# Predictions of a model fitted to DFT for materials that may not exist (not calculations)

When Zn2Si3Ag6HgTe4Se8 (Pmn21) is calculated with ML-r²SCAN, the directionally averaged lattice thermal conductivity κ_l at room temperature for a monoisotopic composition (Peierls–Boltzmann equation, r2SCAN) is 0.3 W m⁻¹ K⁻¹.
We ran ML-r2SCAN+rVV10 on PtNaRbP₂ (Cmcm, #63) and found that its directionally averaged lattice thermal conductivity κ_l at room temperature for a monoisotopic composition (Peierls–Boltzmann equation, r2SCAN) is 1.4 W m⁻¹ K⁻¹.
When Cs₅SiBiAs₂ (C2/m, #12) (temperature: 300 K) is calculated with ML-r²SCAN, the lattice contribution to thermal conductivity in the isotopically pure limit is 0.27 W m⁻¹ K⁻¹.
We ran ML-r2SCAN+rVV10 on Mg₂TeS (R3m, #160) and found that its directionally averaged lattice thermal conductivity κ_l at room temperature for a monoisotopic composition (Peierls–Boltzmann equation, r2SCAN) is 12 W m⁻¹ K⁻¹.
When In₂ZnGeAs₄ (I4̄2m, #121) is calculated with ML-r2SCAN+rVV10, the directionally averaged lattice thermal conductivity κ_l at room temperature for a monoisotopic composition (Peierls–Boltzmann equation, r2SCAN) is 15 W m⁻¹ K⁻¹.
We ran ML-r²SCAN on La₂SiO₅ (Pnma, #62) and found that its directionally averaged lattice thermal conductivity κ_l at room temperature for a monoisotopic composition (Peierls–Boltzmann equation, r2SCAN) is 2.5 W m⁻¹ K⁻¹.
We ran ML-r2SCAN+rVV10 on MnMgI₄ (R3̄m, #166) and found that its directionally averaged lattice thermal conductivity κ_l at room temperature for a monoisotopic composition (Peierls–Boltzmann equation, r2SCAN) is 1.9 W m⁻¹ K⁻¹.
When BS (P63/mmc) (temperature: 300) is calculated with ML-r2SCAN+rVV10, the directionally averaged lattice thermal conductivity κ_l at room temperature for a monoisotopic composition (Peierls–Boltzmann equation, r2SCAN) is 193 W m⁻¹ K⁻¹.
When Mg2Al2Se4S (Cmc21) (at 300 K) is calculated with ML-r2SCAN+rVV10, the lattice contribution to thermal conductivity in the isotopically pure limit is 5 W m⁻¹ K⁻¹.
When BC₂P (Pna2₁, #33) (temperature: 300) is calculated with ML-r²SCAN, the directionally averaged lattice thermal conductivity κ_l at room temperature for a monoisotopic composition (Peierls–Boltzmann equation, r2SCAN) is 269 W m⁻¹ K⁻¹.
When InCs₅Te₃ (P1, #1) is calculated with ML-r²SCAN, the directionally averaged lattice thermal conductivity κ_l at room temperature for a monoisotopic composition (Peierls–Boltzmann equation, r2SCAN) is 0.24 W m⁻¹ K⁻¹.
When Co3Al2Si3O12 (Ia-3d) (at 300 K) is calculated with ML-r2SCAN+U, the lattice contribution to thermal conductivity in the isotopically pure limit is 2.3 W m⁻¹ K⁻¹.
When Ba2NiTe4O10Br2 (P-1) (at 300 K) is calculated with ML-r2SCAN+U, the lattice contribution to thermal conductivity in the isotopically pure limit is 1.2 W m⁻¹ K⁻¹.
When Li2Na2CeO4 (P-1) (at 300 K) is calculated with ML-r²SCAN, the lattice contribution to thermal conductivity in the isotopically pure limit is 2.9 W m⁻¹ K⁻¹.
When Sr₆Ge₂N₉ (R3̄c, #167) (temperature: 300 K) is calculated with ML-r²SCAN, the lattice contribution to thermal conductivity in the isotopically pure limit is 2.0 W m⁻¹ K⁻¹.
When orthorhombic YbLaO₃ (Pnma, #62) (temperature: 300 K) is calculated with ML-r²SCAN, the lattice contribution to thermal conductivity in the isotopically pure limit is 3.0 W m⁻¹ K⁻¹.
When AlBiLa₂O₆ (Cmc2₁, #36) (temperature: 300 K) is calculated with ML-r²SCAN, the lattice contribution to thermal conductivity in the isotopically pure limit is 2.0 W m⁻¹ K⁻¹.
We ran ML-r2SCAN+rVV10 on LaKS₄ (P4/nbm, #125) (temperature: 300 K) and found that its lattice contribution to thermal conductivity in the isotopically pure limit is 2.7 W m⁻¹ K⁻¹.
When InAg₂BS₄ (I4̄, #82) (temperature: 300 K) is calculated with ML-r²SCAN, the lattice contribution to thermal conductivity in the isotopically pure limit is 0.7 W m⁻¹ K⁻¹.
We ran ML-r²SCAN on SrZn₂As₂O₈ (P2₁/c, #14) and found that its directionally averaged lattice thermal conductivity κ_l at room temperature for a monoisotopic composition (Peierls–Boltzmann equation, r2SCAN) is 1.3 W m⁻¹ K⁻¹.
When SnCoTeO₆ (P3̄1c, #163) (temperature: 300) is calculated with ML-r²SCAN, the directionally averaged lattice thermal conductivity κ_l at room temperature for a monoisotopic composition (Peierls–Boltzmann equation, r2SCAN) is 9 W m⁻¹ K⁻¹.
When BiGaIn₂Al₂Ba₆Se₁₅ (Cmc2₁, #36) (temperature: 300) is calculated with ML-r2SCAN+rVV10, the directionally averaged lattice thermal conductivity κ_l at room temperature for a monoisotopic composition (Peierls–Boltzmann equation, r2SCAN) is 0.7 W m⁻¹ K⁻¹.
We ran ML-r²SCAN on RaVO₆P (P2₁/c, #14) (temperature: 300 K) and found that its lattice contribution to thermal conductivity in the isotopically pure limit is 1.5 W m⁻¹ K⁻¹.
When BaNaBS₃ (C2, #5) (temperature: 300) is calculated with ML-r²SCAN, the directionally averaged lattice thermal conductivity κ_l at room temperature for a monoisotopic composition (Peierls–Boltzmann equation, r2SCAN) is 0.7 W m⁻¹ K⁻¹.
We ran ML-r²SCAN on Li7SbTe2 (Imm2) and found that its directionally averaged lattice thermal conductivity κ_l at room temperature for a monoisotopic composition (Peierls–Boltzmann equation, r2SCAN) is 2.2 W m⁻¹ K⁻¹.
We ran ML-r²SCAN on RuMg₂Ba₄SbO₁₂ (C2/m, #12) (temperature: 300 K) and found that its lattice contribution to thermal conductivity in the isotopically pure limit is 4 W m⁻¹ K⁻¹.
When BiPSe4 (P-1) is calculated with ML-r²SCAN, the directionally averaged lattice thermal conductivity κ_l at room temperature for a monoisotopic composition (Peierls–Boltzmann equation, r2SCAN) is 0.6 W m⁻¹ K⁻¹.
When Ba2ScAg5Se6 (C2/m) (at 300 K) is calculated with ML-r2SCAN+rVV10, the lattice contribution to thermal conductivity in the isotopically pure limit is 0.5 W m⁻¹ K⁻¹.
When Y₅CsS₈ (C2/m, #12) (temperature: 300 K) is calculated with ML-r²SCAN, the lattice contribution to thermal conductivity in the isotopically pure limit is 2.0 W m⁻¹ K⁻¹.
We ran ML-r²SCAN on MnMgSr₂Se₄ (P4/nnc, #126) (temperature: 300 K) and found that its lattice contribution to thermal conductivity in the isotopically pure limit is 1.9 W m⁻¹ K⁻¹.
We ran ML-r²SCAN on InSm₃La₃Na₃Te₃O₉ (P1, #1) (temperature: 300) and found that its directionally averaged lattice thermal conductivity κ_l at room temperature for a monoisotopic composition (Peierls–Boltzmann equation, r2SCAN) is 2.5 W m⁻¹ K⁻¹.
When YZr3Rh3PtSb4 (P-1) (temperature: 300) is calculated with ML-r²SCAN, the directionally averaged lattice thermal conductivity κ_l at room temperature for a monoisotopic composition (Peierls–Boltzmann equation, r2SCAN) is 6 W m⁻¹ K⁻¹.